Machine-learning estimates, not calculations

| Compound | Theory | Remark | Result |
|---|---|---|---|
| R-3m Pt3Te4(0001) on R-3m Al4C3(0001) | surrogate r2SCAN+rVV10 | this method failed a lab check: work of separation | separation work 0.49 J m-2 |
| Hf(0001) bonded to Y$_2$Si$_2$O$_7$(111) (thortveitite type) | surrogate r2SCAN+rVV10 | this method failed a lab check: a work of adhesion's change between two substrates | ideal work of separation (W$_{sep}$) 1.64 J m-2 |
| rhombohedral YI$_3$(0001) covered by cubic TiW(111) [bcc (111)] | surrogate r2SCAN+rVV10 | this method failed a lab check: work of separation | separation work 0.68 J m-2 |
| C15 NdMg$_2$(100) covered by bcc K(100) | surrogate r2SCAN+rVV10 | - | separation work 0.68 J m-2 |
| AgMg(110) bonded to TiAl-terminated Ti$_3$AlC(001) (antiperovskite type) | surrogate r2SCAN+rVV10 | this method has passed no lab check, and failed one on pairs that react | ideal work of separation (W$_{sep}$) 2.09 J m-2 |
| tetragonal MnF$_2$(100) covered by C15 ScNi$_2$(110) | surrogate r2SCAN+rVV10 | this method failed a lab check: work of separation | separation work 2.24 J m-2 |
| cubic LaPd$_3$(100) covered by cubic LaSn$_3$(100) | surrogate r2SCAN+rVV10 | - | separation work 2.93 J m-2 |
| C15 ScNi$_2$(111) covered by cubic NiAl(111) | surrogate r2SCAN+rVV10 | - | separation work 3.75 J m-2 |
| tetragonal Ta$_2$B(101) covered by hexagonal ZrB$_2$(11$\bar{2}$0) | surrogate r2SCAN+rVV10 | - | separation work 4.68 J m-2 |
| rhombohedral Ba$_3$As$_2$O$_8$(0001) covered by cubic Ir(111) | surrogate r2SCAN+rVV10 | this method failed a lab check: work of separation | separation work 0.58 J m-2 |
| orthorhombic PtF$_4$(100) covered by fcc Pt(111) | surrogate r2SCAN+rVV10 | this method failed a lab check: work of separation | separation work 1.39 J m-2 |
| Fm-3m LaTe(100) on R-3m YOF(0001) | surrogate r2SCAN+rVV10 | this method failed a lab check: work of separation | separation work 0.52 J m-2 |
| cubic Yb(111) covered by L12 ScRh$_3$(111) | surrogate r2SCAN+rVV10 | - | separation work 3.02 J m-2 |
| trigonal HfS$_2$(0001) covered by hexagonal Sm(0001) | surrogate r2SCAN+rVV10 | this method failed a lab check: work of separation | separation work 2.63 J m-2 |
| Al$_3$Sc(111) bonded to TaSi$_2$(10$\bar{1}$1) (C40 type) | surrogate r2SCAN+rVV10 | this method has passed no lab check, and failed one on pairs that react | ideal work of separation (W$_{sep}$) 2.81 J m-2 |
| rhombohedral PdCoO$_2$(01$\bar{1}$5) covered by TiSi$_2$(010) (Cmcm) | surrogate r2SCAN+rVV10 | - | separation work 4.23 J m-2 |
| mullite-type Bi$_2$Al$_4$O$_9$(001) covered by rhombohedral BiI$_3$(01$\bar{1}$2) | surrogate r2SCAN+rVV10 | - | separation work 0.6 J m-2 |
| tetragonal AgGaSe$_2$(110) covered by orthorhombic BaPdS$_2$(110) | surrogate r2SCAN+rVV10 | - | separation work 0.55 J m-2 |
| tetragonal PdHg(110) covered by cubic TiRu(111) | surrogate r2SCAN+rVV10 | - | separation work 2.94 J m-2 |
| orthorhombic KAuO$_2$(001) covered by bcc V(111) | surrogate r2SCAN+rVV10 | this method failed a lab check: work of separation | separation work 0.36 J m-2 |
| Im-3m Cr(100) on Fm-3m Ag(100) | surrogate r2SCAN+rVV10 | - | separation work 2.95 J m-2 |
| cubic ZrOS(100) covered by loellingite FeAs$_2$(101) | surrogate r2SCAN+rVV10 | - | separation work 1.63 J m-2 |
| P42/mnm NiF2(101) on I4/mmm Ca4As2O(101) | surrogate r2SCAN+rVV10 | - | separation work 1.17 J m-2 |
| monoclinic Gd$_3$BiO$_3$(20$\bar{1}$) covered by α-Pt$_2$Si(101) | surrogate r2SCAN+rVV10 | this method failed a lab check: work of separation | separation work 2.44 J m-2 |
| SiO$_2$(101) (P4$_1$2$_1$2) covered by fcc Co(111) | surrogate r2SCAN+rVV10 | this method failed a lab check: work of separation | separation work 2.19 J m-2 |
| P42/mnm V8N(110) on I-42d AgGaSe2(101) | surrogate r2SCAN+rVV10 | this method failed a lab check: work of separation | separation work 2.99 J m-2 |
| orthorhombic Hf$_3$AlN(001) covered by hexagonal Pd$_2$Si(0001) | surrogate r2SCAN+rVV10 | - | separation work 3.74 J m-2 |
| Fm-3m TaC(100) on Pm-3m ThRh3(100) | surrogate r2SCAN+rVV10 | - | separation work 4 J m-2 |
| hexagonal NbSi$_2$(0001) covered by cubic SrPd$_2$(111) | surrogate r2SCAN+rVV10 | - | separation work 2.4 J m-2 |
| Cmcm YGe(010) on R-3 NiTiO3(0001) | surrogate r2SCAN+rVV10 | this method failed a lab check: work of separation | separation work 2.47 J m-2 |
| MoSi2-type OsAl$_2$(101) covered by orthorhombic GeSe(100) | surrogate r2SCAN+rVV10 | - | separation work 1.79 J m-2 |
| I4/mmm WSi2(001) on Fm-3m Ag(111) | surrogate r2SCAN+rVV10 | - | separation work 2.25 J m-2 |